Estimates for ideal, clean interfaces

With ML-predicted r2SCAN+rVV10, we obtain for AlGaAs₂(100) [zincblende (110)] on RbGeI₃(110) a W_sep of 0.3 J m⁻².
Calculations on Pb(001) on an Al-terminated Nb₂AlC(0001) (211 MAX type) substrate with ML-predicted r2SCAN+rVV10 (remark: this method has passed no lab check, and failed one on pairs that react) yield a W_sep of 1.5 J m⁻².
With ML-predicted r2SCAN+rVV10, we obtain for Mg(0001) on a HfC(001) (rock salt type) substrate (remark: this method has passed no lab check, and failed one on pairs that react) a W_sep of 1.5 J m⁻².
With ML-predicted r2SCAN+rVV10, we obtain for ZrAl₃(001) on BaSnO₃(100) (remark: this method failed a lab check: work of separation) a W_sep of 3 J m⁻².
With ML-predicted r2SCAN+rVV10, we obtain for TiW(111) [bcc (111)] on Ni₂In₃(01-11) a W_sep of 3.1 J m⁻².
With ML-predicted r2SCAN+rVV10, we obtain for Cd(0001) on a Ca-terminated CaZrO₃(010) (orthorhombic perovskite type) substrate (remark: this method failed a lab check: a work of adhesion's change between two substrates) a W_sep of 0.7 J m⁻².
Calculations on Cu₂SnTe₃(010) on NiSi₂(110) with ML-predicted r2SCAN+rVV10 yield a W_sep of 0.9 J m⁻².
With ML-predicted r2SCAN+rVV10, we obtain for P21/m Pt6Si5(001) on Pna21 ZnSiN2(100) (remark: this method failed a lab check: work of separation) a W_sep of 2.3 J m⁻².
Calculations on Sb(0001) on a B-terminated ReB₂(0001) (rhenium diboride type) substrate with ML-predicted r2SCAN+rVV10 (remark: this method has passed no lab check, and failed one on pairs that react) yield a W_sep of 0.5 J m⁻².
Calculations on Tc(0001) on hexagonal La(0001) with ML-predicted r2SCAN+rVV10 yield a W_sep of 3.2 J m⁻².
Calculations on NiAl(110) on LaSb₅O₁₂(10-14) with ML-predicted r2SCAN+rVV10 (remark: this method failed a lab check: work of separation) yield a W_sep of 2.2 J m⁻².
With ML-predicted r2SCAN+rVV10, we obtain for Sr₃SnO(100) on HfO₂(001) [Pbca] (remark: this method failed a lab check: work of separation) a W_sep of 1.9 J m⁻².
Calculations on Sc₃InN(110) on Ta₃S₂(010) with ML-predicted r2SCAN+rVV10 yield a W_sep of 1.7 J m⁻².
With ML-predicted r2SCAN+rVV10, we obtain for IrO₂(100) on HfSiO₄(101) (remark: this method failed a lab check: work of separation) a W_sep of 1.9 J m⁻².
Calculations on ThNi₂(0001) on hexagonal YSi₂(10-11) with ML-predicted r2SCAN+rVV10 yield a W_sep of 3.6 J m⁻².
With ML-predicted r2SCAN+rVV10, we obtain for LiH(100) on ZnSe₂(100) a W_sep of 0.4 J m⁻².
With ML-predicted r2SCAN+rVV10, we obtain for TaSi₂(10-10) on CaF₂(111) (remark: this method failed a lab check: work of separation) a W_sep of 0.9 J m⁻².
Calculations on TaC(100) on Nb(110) with ML-predicted r2SCAN+rVV10 yield a W_sep of 3.8 J m⁻².
With ML-predicted r2SCAN+rVV10, we obtain for TaNi₂(001) on ZnF₂(100) (remark: this method failed a lab check: work of separation) a W_sep of 1.1 J m⁻².
With ML-predicted r2SCAN+rVV10, we obtain for P6/mmm YCo5(11-21) on I4/mcm CuAl2(211) a W_sep of 3.7 J m⁻².
Calculations on ZrSiO₄(110) on Ga₄GeO₈(001) with ML-predicted r2SCAN+rVV10 yield a W_sep of 1.7 J m⁻².
With ML-predicted r2SCAN+rVV10, we obtain for Im-3m Ta(100) on I41/amd ScVO4(101) (remark: this method failed a lab check: work of separation) a W_sep of 2.4 J m⁻².
Calculations on ZrSi₂(010) on Sb₂Te₃(0001) with ML-predicted r2SCAN+rVV10 (remark: this method failed a lab check: work of separation) yield a W_sep of 1.8 J m⁻².
With ML-predicted r2SCAN+rVV10, we obtain for AuSn(10-11) on BeO(10-10) (remark: this method failed a lab check: work of separation) a W_sep of 0.6 J m⁻².
With ML-predicted r2SCAN+rVV10, we obtain for ScGe₂(010) on AlGaAs₂(100) [zincblende (110)] (remark: this method failed a lab check: work of separation) a W_sep of 1.5 J m⁻².
Calculations on CuCl(110) on cubic ZnS(100) with ML-predicted r2SCAN+rVV10 yield a W_sep of 0.8 J m⁻².
With ML-predicted r2SCAN+rVV10, we obtain for cubic ZrO₂(111) on rhombohedral InSe(0001) a W_sep of 0.3 J m⁻².
With ML-predicted r2SCAN+rVV10, we obtain for NdGa₂(0001) on LuNbO₄(010) (remark: this method failed a lab check: work of separation) a W_sep of 1.4 J m⁻².
Calculations on AlB₂(10-12) on VIr₃(100) with ML-predicted r2SCAN+rVV10 yield a W_sep of 4.8 J m⁻².
With ML-predicted r2SCAN+rVV10, we obtain for AuSn(0001) on AlP(111)B (remark: this method failed a lab check: work of separation) a W_sep of 1.7 J m⁻².
Calculations on Cs(100) on Ti₃InN(100) with ML-predicted r2SCAN+rVV10 yield a W_sep of 0.6 J m⁻².
Calculations on hexagonal BN(0001) on BaAu₂P₄(011) with ML-predicted r2SCAN+rVV10 yield a W_sep of 0.3 J m⁻².